Machine-learning estimates, not calculations

ML-estimated HSE06 predicts that the nearest-neighbour pair of Sr substituting for Hf and Cu substituting for Hf in monoclinic HfO2 (remark: shallow levels aren't counted) has a transition level above valence band (-4/-5) of 3.79 eV.
ML-predicted HSE06 predicts that one K atom in an interstitial position paired with a single Fe interstitial at nearest-neighbour distance in HfZrO4 (Pc) (an ordered alloy) (remark: shallow levels aren't counted) has a thermodynamic charge transition level (+2/+1) from the valence band of 3.41 eV.
surrogate HSE06 gives Zn in place of one Si atom next to a F interstitial in 4H-SiC (remark: shallow levels aren't counted) a location of ε(-1/-3) above the valence band edge of 2.21 eV.